Machine-learning estimates, not calculations

ML-predicted HSE06 run on orthorhombic Si2N2O, Be on Si's site next to O on N's site (remark: shallow levels aren't counted) finished: transition level above valence band (-1/-3) = 6.57 eV